{"compound": "Sr5ZnS6", "space_group": "C2/m", "method": "ML-r2SCAN+rVV10", "vibrational free energy (200 K) [meV/atom]": 3.2}
{"compound": "Lu4BaO7", "space_group": "Pmn2_1, #31", "method": "ML-DFT-r2SCAN", "largest harvesting figure [GPa]": 1.95}
{"compound": "Sr7GaB6O18", "space_group": "R-3, #148", "method": "ML-DFT-r2SCAN", "transverse sound speed [km/s]": 3.04}
{"compound": "MgZnBS3", "space_group": "P-4m2", "system": "(110) surface, from the bulk band edges", "method": "ML-DFT-HSE06", "electron affinity [eV]": 3.00}
{"compound": "Ni2Ag4Mg5", "space_group": "P-1, #2", "method": "ML-DFT-r2SCAN", "resistivity times mean free path along worst axis [×10⁻¹⁶ Ω m²]": 13.4}
{"compound": "SnBaCu2Se4", "space_group": "I-42m, #121", "system": "neutral V(Se), selenium-rich environment", "method": "ML-DFT-r2SCAN", "change of net moment [μB]": 0.00}
{"compound": "ZnMg5", "space_group": "P4/mmm", "method": "ML-DFT-r2SCAN", "width of hyperbolic range [eV]": 0.000}
{"compound": "LiCsTe", "space_group": "P4/nmm, #129", "system": "T = 300 K", "method": "ML-r2SCAN+rVV10", "lattice thermal diffusivity [mm²/s]": 1.50}
{"compound": "PdIn3NaF12", "space_group": "Pnma, #62", "method": "ML-r2SCAN+D4", "density [g/cm³]": 4.87}
{"compound": "Gd3Ga5O12", "space_group": "Ia-3d", "method": "ML-DFT-HSE06", "electronic polarisability [Å³ per formula unit]": 26.8}
{"compound": "La4Se7", "space_group": "P-42m, #111", "method": "ML-DFT-HSE06", "estimated band gap with spin-orbit coupling [eV]": 0.10}
{"compound": "AuCo5P", "space_group": "P4/mmm, #123", "method": "ML-DFT-r2SCAN", "daylight through a 10 nm film [%]": 21.8}